ML estimates for known or invented materials:

ML-r²SCAN run on amorphous Fe₀.₇₉Zr₀.₁₃Ni₀.₀₈ alloy (remark: a learned potential made the glass) finished: formation energy relative to the pure elements = 0.1 eV atom⁻¹